Estimates for ideal, clean interfaces

{"compound": "Cu2HgGeS4(001) [I-42m] on top of Ca3Ti2O7(100) [Cmc21]", "method": "estimated r2SCAN+rVV10", "work of separation [J/m²]": 0.87}